Values estimated by a neural network for known or invented materials

| Compound | Method | Interface dipole [eV] |
|---|---|---|
| Li₂AgSb(110) (F-43m) deposited on ScN(100) (Fm-3m) | ML-r2SCAN+rVV10 | 0.70 |
| Pd(111) (Fm-3m) deposited on BaTiO₃(100) (P4mm) | ML-r2SCAN+rVV10 | 0.60 |
| FeCo(110) (Pm-3m) deposited on AgScSe₂(0001) (P-3m1) | ML-r2SCAN+rVV10 | 1.47 |
| AgInO₂(01-12) (R-3m) deposited on KMgF₃(100) (Pm-3m), fit 2 | ML-r2SCAN+rVV10 | 0.55 |